Calculated results with some random noise added

wurtzite GaN in P63mc, Ca atom occupying a Ga site | approximate HSE06 | location of ε(+1/0) above the valence band edge -0.12 eV
HfO2 in Pca21, Sr at a site normally held by Hf and Sr at a site normally held by Hf side by side | approximate HSE06 | charge-neutral pair binding energy 0.47 eV
diamond, Sn atom occupying a C site next to a H interstitial | approximate HSE06 | pair binding energy at total charge +1 1.21 eV
Ga2O3, Mg_Ga–V_Ga pair with charge -4, β-phase | approximate HSE06 (remark: The guest and the vacancy have formal charges of one sign, so they may repel, and be kept together only by the definition) | migration barrier (along [0 1 0]) 2.21 eV
α-Al2O3, nearest-neighbour configuration of the Cl_O substitutional defect and one Zn atom in place of a host Al atom | approximate HSE06 (remark: at or just beyond a band edge in HSE06) | transition level above valence band (0/-2) 8.28 eV
hafnon, HfSiO4, complex of a vacant Hf site and the O vacancy | approximate HSE06 (remark: the host may rearrange around v_Hf–v_O(+3); v_Hf–v_O(+3) may not be converged; the host may rearrange around v_Hf(+2)) | complex binding energy with E_F at the valence band's top 0.64 eV
3C-SiC, one H atom in an interstitial position with B occupying one C site as its nearest neighbour | approximate HSE06 | binding energy in the neutral charge state 3.63 eV
hexagonal La2O3, extra, interstitial oxygen atom beside a zirconium atom occupying a lanthanum site | approximate HSE06 | complex binding energy for total charge -1 1.59 eV
HfZrO4 in Pc, nearest-neighbor pair of La at a Hf site and an Al atom occupying a Hf site, an ordered alloy | approximate HSE06 (remark: the host may rearrange around Al_Hf–La_Hf(+2); the host may rearrange around Al_Hf(+1); the host may rearrange around La_Hf(+2)) | binding energy for E_F pinned at the host's own trapped hole's level 1.56 eV
Y2O3, S on interstitial sites in charge state -2, bixbyite | approximate r2SCAN (remark: In r2SCAN a form with the displaced host atom further from the guest, or the host further rearranged, lies up to 1.1 eV below the lowest compact form) | migration barrier (in all three dimensions) 2.05 eV
baddeleyite (ZrO2), first-neighbour pair formed by a single H interstitial and N occupying one O site | approximate HSE06 | stabilization energy of the pair in N_O(+1) + H_i(+1) → N_O–H_i(+2) 0.85 eV
α-quartz SiO2, complex of the F_O substitutional defect and Mg substituting for Si at nearest-neighbour separation | approximate HSE06 (remark: the host may rearrange around F_O–Mg_Si(+1); the host may rearrange around Mg_Si(0)) | binding energy (positive if they attract) (F_O(+1) + Mg_Si(0) → F_O–Mg_Si(+1)) 1.8 eV